Machine-learning estimates, not calculations

With ML-r2SCAN+rVV10, we obtain for cubic Ba₃SnO(110) on a bct Pa(101) substrate a work of separation of 1.31 J/m². Calculations on cubic Laves phase YRh₂(110) on a tetragonal TiGa₃(112) substrate with ML-r2SCAN+rVV10 yield a work of separation of 3.49 J/m². Calculations on P4/mmm BaNb7O9(001) on F-43m GaSb(100) with ML-r2SCAN+rVV10 (remark: this method failed a lab check: work of separation) yield a work of separation of 1.12 J/m². With ML-r2SCAN+rVV10, we obtain for hexagonal Ru(0001) on an orthorhombic RuAs₂(010) substrate (remark: this method failed a lab check: work of separation) a work of separation of 3.11 J/m². Calculations on Pm-3m SrHg(110) on Fm-3m PbS(100) with ML-r2SCAN+rVV10 (remark: this method failed a lab check: work of separation) yield a work of separation of 1.06 J/m². Calculations on hexagonal NbB₂(0001) on a cubic InP(111)B substrate with ML-r2SCAN+rVV10 (remark: this method failed a lab check: work of separation) yield a work of separation of 3.64 J/m². Calculations on orthorhombic Sb₂Se₃(100) on a cubic NaBr(110) substrate with ML-r2SCAN+rVV10 yield a work of separation of 0.24 J/m². With ML-r2SCAN+rVV10, we obtain for cubic Laves phase ZrW₂(110) on a trigonal MgO₂H₂(0001) substrate (remark: this method failed a lab check: work of separation) a work of separation of 1.12 J/m². With ML-r2SCAN+rVV10, we obtain for Pm-3m VIr3(110) on P-421c Pd4Se(100) a work of separation of 4.47 J/m². Calculations on TiSi₂(111) (Fddd) on a body-centered cubic Li(110) substrate with ML-r2SCAN+rVV10 yield a work of separation of 1.86 J/m². Calculations on face-centered cubic Pd(110) on a cubic AlAs(110) substrate with ML-r2SCAN+rVV10 (remark: this method failed a lab check: work of separation) yield a work of separation of 3.15 J/m². Calculations on rhombohedral RbLuSe₂(0001) on a rhombohedral NaN₃(01-12) substrate with ML-r2SCAN+rVV10 yield a work of separation of 0.22 J/m². Calculations on orthorhombic BaNb₂O₆(010) on a cubic Cu₃VS₄(110) substrate with ML-r2SCAN+rVV10 yield a work of separation of 0.66 J/m². Calculations on AgMg(110) on a La₂O₃(0001) substrate with ML-r2SCAN+rVV10 (remark: this method failed a lab check: a work of adhesion's change between two substrates) yield a work of separation of 1.01 J/m². With ML-r2SCAN+rVV10, we obtain for monoclinic TaSb₂(10-1) on an ε-GaSe(0001) substrate (remark: this method failed a lab check: work of separation) a work of separation of 0.25 J/m². Calculations on Tl(0001) on an Al-terminated Ti₂AlN(0001) substrate with ML-r2SCAN+rVV10 (remark: this method has passed no lab check, and failed one on pairs that react) yield a work of separation of 1.19 J/m².